- C2 BaTi<sub>2</sub>O<sub>5</sub>(001) on top of Fm-3m RbF(100): ML-r2SCAN+rVV10 (remark: this method failed a lab check) separation work 0.62 J m-2